Surrogate-model predictions

compound & symmetry & system & theory & remark & result \\
\hline
Al2O3 & R-3c & interstitial Sn diffusion, corundum, charge +2 & estimated r2SCAN & - & migration enthalpy 2.51 eV \\
diamond-cubic Ge & - & Zn_Ge-O_i pair & ML-predicted HSE06 & shallow levels aren't counted & thermodynamic 0/-1 level above the valence band 0.08 eV \\
hafnon, HfSiO4 & - & one Fe atom in place of a host Si atom next to Fe at a site normally held by Si & ML-estimated HSE06 & - & binding energy with the Fermi level at mid-gap -0.02 eV \\
SiGe, ordered as zinc blende (the real alloy is random) & - & substitutional Ca on the Si site as a nearest neighbour of the C-on-Ge substitution & ML-HSE06 & - & association energy for C_Ge(0) + Ca_Si(-2) → C_Ge–Ca_Si(-2) 0.99 eV \\